| crystal | space group | theory | static permittivity |
|---|---|---|---|
| LaCu₃(OH)₆Cl₃ | #82 | ML-r2SCAN and HSE06 | 11 |
| BaMn2VO4(AsO4) | Ibca | ML-r2SCAN+U and HSE06 | 11 |